compound, theory, remark, effective workfunction Φ_eff [eV]
Ga3Pt deposited on ZrO2, ML-r2SCAN meta-GGA, a learned potential made the glass; this method failed a lab check, 3.92
VY deposited on SiO2, ML-r2SCAN meta-GGA, a learned potential made the glass; this method failed a lab check, 3.13
Sc3Sb deposited on ZrO2, ML-r2SCAN meta-GGA, a learned potential made the glass; this method failed a lab check, 3.55
W3Tl on amorphous SiO2, ML-r2SCAN meta-GGA, a learned potential made the glass; this method failed a lab check, 4.09
BaRu on amorphous ZrO2, ML-r2SCAN meta-GGA, a learned potential made the glass; this method failed a lab check, 3.55
Au3Cr deposited on Al2O3, ML-r2SCAN meta-GGA, a learned potential made the glass; this method failed a lab check, 4.65
"Lu deposited on Al2O3, with 2 O/nm² at the interface", ML-r2SCAN meta-GGA, a learned potential made the glass; this method failed a lab check, 3.36
ZrAu deposited on SiO2, ML-r2SCAN meta-GGA, a learned potential made the glass; this method failed a lab check, 4.00